These calculated values have been blurred a little, so none is exact

Q: What does approximate HSE06 hybrid DFT give for the Zr-Cu pair (Zr_Hf–Cu_i) in monoclinic hafnium oxide (P21/c, monoclinic)?
A: The binding energy (positive if they attract) (between neutral defects) is 0.49 eV.